- (103)-oriented Nb₅Rh₄Zn surface [P4mm]: ML-r2SCAN meta-GGA WF 4.32 eV
- (001)-oriented Al₁₁Sn₄ surface [P-1]: ML-r2SCAN meta-GGA WF 4.27 eV